ML-r2SCAN+D3 predicts that SiSe glass (atomic ratio Si:Se = 34:66) (remark: a learned potential made the glass) has an estimated gap without tail states of 2.42 eV.